Surrogate-model predictions for real and hypothetical materials (not simulated directly).

* boron monophosphide (BP) [#216]: ML-DFT (r2SCAN) electronic polarisability 3.93 Å³ per formula unit
* K8Mg7AsH23 [#166]: ML-DFT (r2SCAN) electronic polarisability 52.6 Å³ per formula unit
* AgY5S8 [F-43m]: ML-hybrid DFT (HSE06) electronic polarisability 49.5 Å³ per formula unit
* BaAgSF [#129]: ML-DFT (r2SCAN) electronic polarisability 11.0 Å³ per formula unit
* Zr2Al2Fe2As3P3O24 [#5]: ML-hybrid DFT (HSE06) electronic polarisability 44.7 Å³ per formula unit
* Ti7O11N2 [#146]: ML-DFT (r2SCAN) electronic polarisability 33.9 Å³ per formula unit
* Ag2MnSnS4 [#82]: ML-hybrid DFT (HSE06) electronic polarisability 27.6 Å³ per formula unit
* Rb2LiPO4 [P-1]: ML-hybrid DFT (HSE06) electronic polarisability 9.5 Å³ per formula unit
* Zr2Sc3Ga3Ni2Br21 [#62]: ML-hybrid DFT (HSE06) electronic polarisability 85 Å³ per formula unit
* Ba2(CO3)Cl2 [#127]: ML-hybrid DFT (HSE06) electronic polarisability 15.0 Å³ per formula unit
* K2SnAs2S6 [P-3]: ML-r2SCAN and r2SCAN+rVV10 electronic polarisability 38.4 Å³ per formula unit
* silver orthothioantimonite (Ag3SbS3) [#161]: ML-hybrid DFT (HSE06) electronic polarisability 25.5 Å³ per formula unit
* ScGeAsO6 [#102]: ML-hybrid DFT (HSE06) electronic polarisability 10.6 Å³ per formula unit
* Na3CrS3 [#161]: ML-hybrid DFT (HSE06) electronic polarisability 18.4 Å³ per formula unit
* Ga4MgS7 [#8]: ML-hybrid DFT (HSE06) electronic polarisability 35.2 Å³ per formula unit
* CdBe7Ge8N16 [#1]: ML-hybrid DFT (HSE06) electronic polarisability 29.9 Å³ per formula unit